Within ML-r²SCAN, amorphous silicon aluminum oxynitride (Al/(Si+Al) = 0.37, N/(N+O) = 0.4) (remark: a learned potential made the glass) is found to have a ΔEf of -2.16 eV per atom.